formula  method  remark  unrelaxed work of separation [J/m²]
crystalline Zr3TiN4 gate electrode on a-Al2O3, interfacial oxygen 2 nm⁻²  ML-DFT (r2SCAN)  a learned potential made the glass  3.33
PbBe gate electrode on a-HfO2  ML-DFT (r2SCAN)  a learned potential made the glass  1.65
Ta3W gate electrode on a-Al2O3  ML-DFT (r2SCAN)  a learned potential made the glass  3.08
largely disordered Au3Ta gate electrode on a-Al2O3, interfacial oxygen 7 nm⁻²  ML-DFT (r2SCAN)  a learned potential made the glass  3.00
largely disordered TlPt on amorphous ZrO2  ML-DFT (r2SCAN)  a learned potential made the glass  0.60
Nb3Sn on amorphous Al2O3 with 4.5 O/nm² between them  ML-DFT (r2SCAN)  a learned potential made the glass  2.09
crystalline TaZrN2 gate electrode on a-ZrO2  ML-DFT (r2SCAN)  a learned potential made the glass  1.33
crystalline Tc3HfN4 gate electrode on a-HfSiO4  ML-DFT (r2SCAN)  a learned potential made the glass  1.39
Au3Ca gate electrode on a-Al2O3  ML-DFT (r2SCAN)  a learned potential made the glass  1.47
Y3Os on amorphous HfSiO4 with 4.5 O/nm² between them  ML-DFT (r2SCAN)  a learned potential made the glass  2.60
crystalline CuRh on amorphous HfO2  ML-DFT (r2SCAN)  a learned potential made the glass  1.23
crystalline Ni3TaN4 gate electrode on a-HfSiO4  ML-DFT (r2SCAN)  a learned potential made the glass  1.20
crystalline Pd gate electrode on a-HfO2  ML-DFT (r2SCAN)  a learned potential made the glass  1.11
crystalline V3TaN4 on amorphous ZrO2 with 4.5 O/nm² between them  ML-DFT (r2SCAN)  a learned potential made the glass  3.87
Mo3Cd gate electrode on a-SiO2  ML-DFT (r2SCAN)  a learned potential made the glass  0.56
Hf3Lu gate electrode on a-Al2O3  ML-DFT (r2SCAN)  a learned potential made the glass  3.86
MoTl gate electrode on a-ZrO2, interfacial oxygen 2 nm⁻²  ML-DFT (r2SCAN)  a learned potential made the glass  1.45
V3Zr gate electrode on a-HfO2  ML-DFT (r2SCAN)  a learned potential made the glass  3.67
Zr3W gate electrode on a-HfO2, interfacial oxygen 2 nm⁻²  ML-DFT (r2SCAN)  a learned potential made the glass  3.63
Pt3Y gate electrode on a-Al2O3, interfacial oxygen 7 nm⁻²  ML-DFT (r2SCAN)  a learned potential made the glass  2.90
PbMo gate electrode on a-HfO2  ML-DFT (r2SCAN)  a learned potential made the glass  0.32
Zn3Co gate electrode on a-HfSiO4  ML-DFT (r2SCAN)  a learned potential made the glass  0.49
crystalline CuZrN2 on amorphous ZrO2 with 2 O/nm² between them  ML-DFT (r2SCAN)  a learned potential made the glass  3.63
crystalline Zr3Hf on amorphous ZrO2  ML-DFT (r2SCAN)  a learned potential made the glass  4.42